Estimates for ideal, clean interfaces

Q: What does estimated r2SCAN+rVV10 give for Fm-3m Au(100) on P-62m CaAgP(10-10) (remark: this method failed a lab check: work of separation)?
A: The separation work is 2.14 J/m2.

Task: estimate the estimated r2SCAN+rVV10 result for P42/mnm RuO2(101) on I-42d AgGaSe2(101) (remark: this method failed a lab check: work of separation).
Answer: separation work 0.79 J/m2

Q: What does estimated r2SCAN+rVV10 give for Im-3m W(111) on Fm-3m Ac(111)?
A: The separation work is 3.17 J/m2.

Task: estimate the estimated r2SCAN+rVV10 result for R-3 CrGeTe3(0001) on R3m InSe(0001).
Answer: separation work 0.27 J/m2